Surrogate-model predictions

When Fm-3m HgPo(110) on I4/mcm Ta2B(101) is calculated with ML-predicted r2SCAN+rVV10, the interfacial work of separation is 2.7 J m-2.

We ran ML-predicted r2SCAN+rVV10 on Cmcm BaPd(010) on P3112 V6C5(0001) and found that its interfacial work of separation is 1.8 J m-2.

When TaN (10-11) (P-62m) on YbHg (110) is calculated with ML-predicted r2SCAN+rVV10, the interfacial work of separation is 2.4 J m-2.

We ran ML-predicted r2SCAN+rVV10 on MnPS3 (001) on AlGaN2 (110) [wurtzite (10-10)] and found that its interfacial work of separation is 0.6 J m-2.

We ran ML-predicted r2SCAN+rVV10 on CaMg2Sb2 (0001) on Sb2S3 (100) and found that its interfacial work of separation is 0.5 J m-2.

When Ir2Si (001) on Co2MnGe (100) is calculated with ML-predicted r2SCAN+rVV10, the interfacial work of separation is 4.4 J m-2.

When Imm2 Cu2GeTe3(010) on I4/mcm CuAl2(211) is calculated with ML-predicted r2SCAN+rVV10, the interfacial work of separation is 1.1 J m-2.

When Y5Ge3 (0001) on ZnTe (111)B is calculated with ML-predicted r2SCAN+rVV10 (remark: this method failed a lab check: work of separation), the interfacial work of separation is 1.6 J m-2.

We ran ML-predicted r2SCAN+rVV10 on PdHg (110) on FeSn (10-10) and found that its interfacial work of separation is 1.9 J m-2.

When Zr3AlN (021) on Zn (0001) is calculated with ML-predicted r2SCAN+rVV10, the interfacial work of separation is 2.7 J m-2.

We ran ML-predicted r2SCAN+rVV10 on ε-GaSe (0001) on Rb2CaH4 (001) and found that its interfacial work of separation is 0.2 J m-2.

When Cr3C2 (100) on NiSb2 (110) is calculated with ML-predicted r2SCAN+rVV10, the interfacial work of separation is 3.2 J m-2.

When Pm-3m CoAl(110) on P63/mmc Cr2AlC(0001) is calculated with ML-predicted r2SCAN+rVV10, the interfacial work of separation is 5 J m-2.

When LaGaO3 (110) on Ta2O5 (100) is calculated with ML-predicted r2SCAN+rVV10, the interfacial work of separation is 1.7 J m-2.

We ran ML-predicted r2SCAN+rVV10 on ZrTe2 (0001) on Pd (100) and found that its interfacial work of separation is 1.6 J m-2.

We ran ML-predicted r2SCAN+rVV10 on Fddd Ag2SeO4(001) on P42/ncm AuI(001) and found that its interfacial work of separation is 0.3 J m-2.

We ran ML-predicted r2SCAN+rVV10 on the interface between Re (0001) and ZnO (11−20) (remark: this method failed a lab check: a work of adhesion's change between two substrates) and found that its interfacial work of separation is 2 J m-2.

We ran ML-predicted r2SCAN+rVV10 on I41/amd Sn(101) on P4/mbm Hf3Si2(100) and found that its interfacial work of separation is 2.6 J m-2.

When Gd3NbO7 (100) on Ca2Si (011) is calculated with ML-predicted r2SCAN+rVV10, the interfacial work of separation is 1.9 J m-2.

When AuSn (0001) on LiBr (100) is calculated with ML-predicted r2SCAN+rVV10 (remark: this method failed a lab check: work of separation), the interfacial work of separation is 0.3 J m-2.

When P63/mmc NiAs(10-11) on Pmc21 AlInN2(100) [wurtzite (11-20)] is calculated with ML-predicted r2SCAN+rVV10 (remark: this method failed a lab check: work of separation), the interfacial work of separation is 2.1 J m-2.

We ran ML-predicted r2SCAN+rVV10 on Nb (100) on CdBr2 (0001) [4H polytype] (remark: this method failed a lab check: work of separation) and found that its interfacial work of separation is 1.2 J m-2.

When CuTe (001) on AlP (111)A is calculated with ML-predicted r2SCAN+rVV10 (remark: this method failed a lab check: work of separation), the interfacial work of separation is 0.4 J m-2.

We ran ML-predicted r2SCAN+rVV10 on CuAl (11-2) on FeNi3 (110) and found that its interfacial work of separation is 4.1 J m-2.